Predictions of a model fitted to DFT for known or invented materials:

RuFeSc2O6 (space group R3) | ML-r2SCAN+U and HSE06 | largest thickness coupling k2 2.70 %